Estimated by a model fitted to DFT

formula, method, ideal work of separation [J m⁻²]
P-6m2 LiPd(0001) on P-6m2 WN(10-10), ML-estimated r2SCAN+rVV10, 2.71